Rough figures, taken from calculations and perturbed at random

1. BN (boron nitride) (F-43m, cubic), O<sub>N</sub>–O<sub>N</sub> complex: approximate hybrid DFT (HSE06) pairing energy for (O<sub>N</sub>–O<sub>N</sub>)<sup>0</sup> from O<sub>N</sub><sup>-</sup> + O<sub>N</sub><sup>+</sup> (positive means attraction) 2.29 eV
2. monoclinic ZrO2 (P21/c), Hf on Zr's site next to N on O's site: approximate hybrid DFT (HSE06) E(2+/4+) - E<sub>VBM</sub> 1.16 eV
3. monoclinic hafnia (P2<sub>1</sub>/c, monoclinic), V<sub>O</sub>–La<sub>Hf</sub> complex: approximate hybrid DFT (HSE06) pairing energy for neutral pair from neutral constituents (positive means attraction) 4.32 eV
4. Si (silicon), Cl<sub>i</sub>–S<sub>Si</sub> complex: approximate hybrid DFT (HSE06) pairing energy for (S<sub>Si</sub>–Cl<sub>i</sub>)<sup>0</sup> from S<sub>Si</sub><sup>0</sup> + Cl<sub>i</sub><sup>0</sup> (positive means attraction) 2.31 eV
5. HfSiO<sub>4</sub> (hafnium orthosilicate) (I4<sub>1</sub>/amd, tetragonal), V<sub>O</sub>–F<sub>O</sub> complex: approximate hybrid DFT (HSE06) pairing energy for (F<sub>O</sub>–V<sub>O</sub>)<sup>3+</sup> from F<sub>O</sub><sup>+</sup> + V<sub>O</sub><sup>2+</sup> (positive means attraction) 0.24 eV
6. rutile stannic oxide, In<sub>Sn</sub>–Al<sub>Sn</sub> complex: approximate hybrid DFT (HSE06) (remark: Al_Sn–In_Sn(+2) can rearrange into a lower defect; the host may rearrange around Al_Sn–In_Sn(+2); the host may rearrange around Al_Sn–In_Sn(+1)) E(+/2+) - E<sub>VBM</sub> -0.09 eV
7. β-silicon nitride, Si<sub>N</sub>–Hf<sub>Si</sub> complex: approximate hybrid DFT (HSE06) pairing energy for (Hf<sub>Si</sub>–Si<sub>N</sub>)<sup>+</sup> from Hf<sub>Si</sub><sup>0</sup> + Si<sub>N</sub><sup>+</sup> (positive means attraction) 0.09 eV
8. ordered Hf<sub>0.5</sub>Zr<sub>0.5</sub>O<sub>2</sub> (Pc, monoclinic), V<sub>Hf</sub>–Si<sub>Hf</sub> complex, ordered alloy: approximate hybrid DFT (HSE06) (remark: the host may rearrange around Si_Hf–v_Hf(0); the host may rearrange around Si_Hf–v_Hf(-1)) E(-/0) - E<sub>VBM</sub> 1.59 eV
9. alpha-quartz silicon dioxide, Na<sub>i</sub>–N<sub>O</sub> complex: approximate hybrid DFT (HSE06) (remark: the host may rearrange around N_O–Na_i(-2); some electrons of N_O–Na_i(-2) may be the host's own; the host may rearrange around Na_i(-1)) pairing energy for n-type limit, E<sub>F</sub> = E<sub>c</sub> (positive means attraction) -0.44 eV
10. Cu2O (Pn-3m), N on O's site next to a vacancy of Cu: approximate hybrid DFT (HSE06) (remark: the host may rearrange around v_Cu(0)) pairing energy for (N<sub>O</sub>–V<sub>Cu</sub>)<sup>0</sup> from N<sub>O</sub><sup>0</sup> + V<sub>Cu</sub><sup>0</sup> (positive means attraction) -0.01 eV
11. ZnSe (zinc(II) selenide), migration of the N<sub>Se</sub>–V<sub>Se</sub> pair, 1+ charge state: approximate hybrid DFT (HSE06) 3D migration barrier 2.81 eV
12. InP (indium(III) phosphide), V<sub>P</sub>–C<sub>P</sub> complex: approximate hybrid DFT (HSE06) pairing energy for (C<sub>P</sub>–V<sub>P</sub>)<sup>0</sup> from C<sub>P</sub><sup>-</sup> + V<sub>P</sub><sup>+</sup> (positive means attraction) 0.66 eV